Machine-learning estimates, not calculations

ML-predicted HSE06 predicts that Mo on Ge's site next to Zr on Ge's site in rutile GeO2 [P42/mnm] has a complex binding energy for neutral defects (positive = bound) of 0.26 eV.